Formula  Space group  Theory  Interband imaginary permittivity ε″ at 2 eV
InGa3Bi2  P4_332  ML-DFT-r2SCAN  28
SrCu2Pt2  I4/mmm  ML-DFT-r2SCAN  18
BaZnIn3Ni3Au4  P2/m  ML-DFT-r2SCAN  17
MnScCrTe4  Imma  ML-r2SCAN+rVV10  5.5
Ti2RhP2  P4/mbm  ML-DFT-r2SCAN  21
LaCa3Zn  Pmn2_1  ML-r2SCAN+rVV10  10
TaAuGe  P4/nmm  ML-DFT-r2SCAN  23
Hf2Zr2CoGe5C2  P-3m1  ML-DFT-r2SCAN  22
BaSrSi4  C222_1  ML-DFT-r2SCAN  22
Au6GaAl3  Amm2  ML-DFT-r2SCAN  24
UCoSn4  P-62m  ML-DFT-r2SCAN  29
Th9Ta6In3Se3N4  C2/m  ML-DFT-r2SCAN  19
YNbRu4Sn2  P4/mmm  ML-DFT-r2SCAN  23
TaMgAg4  Pbam  ML-DFT-r2SCAN  15
Y2Pt3AgSb4  P-4m2  ML-DFT-r2SCAN  20
La2MgPt4Au3  P-4m2  ML-DFT-r2SCAN  16
Y3CuZn2  P-6m2  ML-DFT-r2SCAN  13
Y7Hf2Zn5Ga3  Cmmm  ML-DFT-r2SCAN  19
TcTeSe  I4/m  ML-DFT-r2SCAN  15
BaZnAgPdPt6  I4mm  ML-DFT-r2SCAN  21
Ti4Be6Fe3Ir3N4  Pmmm  ML-DFT-r2SCAN  21
BaPdAl2  Cmcm  ML-DFT-r2SCAN  9
Cu7NiGe16  I4/mmm  ML-DFT-r2SCAN  28
TiGeWSn  F-43m  ML-DFT-r2SCAN  21
FSr2CaCu  P4/mmm  ML-DFT-r2SCAN  7
SmFe2Ga2  I4/mmm  ML-DFT-r2SCAN  16
Cu5SiTe6  P4_2/mmc  ML-r2SCAN+rVV10  4.0
Mg2Pd9Cu  Imm2  ML-DFT-r2SCAN  17
MgPdAgGe  F-43m  ML-DFT-r2SCAN  14
Y6CuSb2  P-62m  ML-r2SCAN+rVV10  12
La3Rh3Zn  Cmcm  ML-DFT-r2SCAN  20
Mg4PtGe3  R-3m  ML-DFT-r2SCAN  12